1. intermetallic FeCo₄Ga₃ [F4̄3m]: ML-r2SCAN meta-GGA ω_p 4.46 eV
2. lanthanum copper telluride (La₂CuTe) [I4/mmm]: ML-r²SCAN+rVV10 ω_p 2.96 eV
3. copper magnesium chromium selenide (CuMgCr₄Se₈) [F4̄3m]: ML-r2SCAN meta-GGA ω_p 1.60 eV
4. Mn₃GePd [I4̄m2]: ML-r2SCAN meta-GGA ω_p 2.69 eV
5. Pd₃Sb₂Se₂ [C2/m]: ML-r2SCAN meta-GGA ω_p 3.80 eV
6. Ti3Hg2Zn4 [I4/mmm]: ML-r2SCAN meta-GGA ω_p 3.76 eV
7. VRh6Ni [P4/mmm]: ML-r2SCAN meta-GGA ω_p 5.14 eV
8. strontium nickel iridium arsenide (Sr₂Ni₃IrAs₄) [P4̄m2]: ML-r2SCAN meta-GGA ω_p 3.61 eV
9. Nb5CrRu10B4 [P4/m]: ML-r2SCAN meta-GGA ω_p 2.55 eV
10. sodium plutonium vanadium sulfide (Na₄Pu₃VS₈) [R3̄m]: ML-r2SCAN meta-GGA ω_p 0.27 eV
11. intermetallic NbCoNiGa [I4̄m2]: ML-r2SCAN meta-GGA ω_p 2.03 eV
12. Ca8Y4Zn7Ga10Ru2 [P1]: ML-r2SCAN meta-GGA ω_p 2.29 eV